IrSbS (space group Pca21) was studied in ML-DFT-r2SCAN, where its polaronic binding energy of a conduction electron equals 8 meV.

Within ML-DFT-r2SCAN, LaTiCu₁₂Tc₁₂Au₈ (space group I4mm, tetragonal) (remark: probably metallic, and in good metals electrons carry most of the heat) is found to have a κ_min of 0.817 W m-1 K-1.

the In₀.₉₃₇₅Ga₀.₀₆₂₅As₀.₉₃₇₅Sb₀.₀₆₂₅/InₓGa₁₋ₓSb (x = 0.125) interface (substrate: GaAs(001)) was studied in ML-HSE06 + spin-orbit coupling, where its predicted energy gap of In₀.₉₃₇₅Ga₀.₀₆₂₅As₀.₉₃₇₅Sb₀.₀₆₂₅ equals 0.260 eV.

Sr₂ScCoO₅ (space group P2₁, monoclinic) was studied in ML-r²SCAN+U, where its magnetization M equals 0.000 μB/atom.